Rough figures, taken from calculations and perturbed at random

{"compound": "4H-silicon carbide", "system": "defect pair of a carbon antisite on the silicon site and a carbon antisite on the silicon site (C_Si–C_Si)", "method": "approximate HSE", "(2+/+) charge transition level above the VBM [eV]": -0.11}
{"compound": "beta-silicon nitride", "system": "defect pair of the silicon vacancy and silicon-site titanium (V_Si–Ti_Si)", "method": "approximate HSE", "remark": "the host may rearrange around Ti_Si–v_Si(-2); Ti_Si–v_Si(-4) may not be converged; Ti_Si–v_Si can rearrange into a lower defect", "(2−/4−) charge transition level above the VBM [eV]": 2.96}
{"compound": "rutile GeO2", "space_group": "P42/mnm", "system": "Al on Ge's site next to Ga on Ge's site", "method": "approximate HSE", "(0/−) charge transition level above the VBM [eV]": 0.26}
{"compound": "baddeleyite-type hafnium oxide", "system": "defect pair of hafnium-site tantalum and hafnium-site lanthanum (Ta_Hf–La_Hf)", "method": "approximate HSE", "(0/−) charge transition level above the VBM [eV]": 4.98}